Predictions of a model fitted to DFT for possibly hypothetical materials.

compound & functional & remark & effective work function [eV] \\
\hline
crystalline Ni$_3$Al/ZrO$_2$ stack & ML-r²SCAN & a learned potential made the glass; this method failed a lab check & 4.25 \\
crystalline Rh$_3$Nb/SiO$_2$ stack & ML-r²SCAN & a learned potential made the glass; this method failed a lab check & 4.50 \\